Calculated results with some random noise added

According to approximate HSE06, F on O's site next to Si on Hf's site in hafnon (HfSiO4) has a +2/+1 level below the conduction band minimum of 6.51 eV.